Surrogate-model predictions

1. theta-aluminum(III) oxide, Ba substitutional on Al paired with an interstitial F atom: estimated HSE06 hybrid DFT pair binding energy for Ba_Al[0] + F_i[-1] ⇌ (Ba_Al–F_i)[-1] (> 0 is attractive) 1.2 eV
2. h-boron nitride, interstitial Cr atom paired with an interstitial Cr atom: surrogate HSE06 hybrid DFT pair binding energy for neutral pair from neutral constituents (> 0 is attractive) 2.05 eV